glassy Al38N29Fe21O12 (2.318 g/cm3) | ML-r²SCAN (remark: a learned potential made the glass) | static dielectric constant: 10.4
amorphous Ga73Sc27 oxide | an ML model of a learned potential | density: 4.19 g/cm³
hexagonal CuHf6In2 (space group P-62m), (11-21) facet | ML-PBEsol | work function: 4.03 eV
monoclinic AgF7Ru (space group P21/c), Mg_Ru defect | ML-HSE06 (remark: further charges may be stable) | transition level above valence band (0/-1): 1.33 eV
glassy SiO2-La2O3-Bi2O3 (molar ratio 83:9.9:7) | ML-r²SCAN+rVV10 (remark: a learned potential made the glass) | formation energy: -2.95 eV/atom
Al0.5625Ga0.4375As0.9375Sb0.0625/GaAsP (25% P), coherently strained to (110)-oriented Zn0.75Cd0.25Se | ML-HSE06 with spin–orbit coupling (remark: this method failed a lab check) | electron barrier from the first layer into the second: -0.46 eV
BaAuAs (space group P63/mmc), (20-21) surface | ML-r²SCAN | surface energy: 0.65 J/m²
orthorhombic P4Y (space group Pmmn) | ML-r²SCAN, from the Fermi surface | mean plasma frequency: 2.74 eV
Ba3Cd/a-HfO2 interface | ML-r²SCAN (remark: a learned potential made the glass; this method failed a lab check) | effective work function: 3.23 eV
Rb3GdSc2S6 (space group C2/m) | ML-HSE06 | predicted band gap: 3.01 eV
tetragonal Co5Ga4Rh5Sn2 (space group P4mm) | ML-r²SCAN | bulk modulus: 187 GPa
tetragonal ClGaLa2O2 (space group P4/nmm), (101) facet | ML-r²SCAN+rVV10 | work function: 2.63 eV
cubic Nb6O19Ra4 (space group I23) | ML-r²SCAN, quasi-harmonic to first order | mean linear thermal expansion at 300 K by r2SCAN: 9.7 10⁻⁶/K
orthorhombic Ge2RhTh (space group Immm) | ML-r²SCAN | shear modulus: 61 GPa
hexagonal BaIn2O4 (space group P63) | ML-r²SCANh (remark: without LO-TO splitting) | highest zone-center phonon: 693 cm⁻¹
orthorhombic O12Si3SnSr2Ti (space group Cmc21) | ML-HSE06 | predicted band gap: 5.28 eV
monoclinic F6GaGeIn (space group C2/m) | ML-HSE06 | predicted band gap: 4.22 eV
amorphous As13Se87 | ML-r²SCAN+rVV10 (remark: a learned potential made the glass) | formation energy: 0.06 eV/atom
Sr3Al2N4 (space group Pnna) | ML-DD-RSH-CAM with spin-orbit coupling | predicted band gap: 3.70 eV
Pm-3m SrTiO3 (110)/Fm-3m CaF2 (111) junction | ML-r²SCAN+rVV10 (remark: this method failed a lab check) | work of separation: 1.06 J/m²
amorphous In72As15Ge13 oxide | ML-r²SCAN (remark: a learned potential made the glass) | static dielectric constant: 14.2
tetragonal AuCuNi2 (space group I-4m2) | ML-r²SCAN | bulk modulus: 181 GPa
SrGeSi3O9 (space group P-6c2) | ML-r²SCAN | electronic permittivity: 2.76
tetragonal AuGa4Ni5 (space group P4/mmm) | ML-r²SCAN | bulk modulus: 177 GPa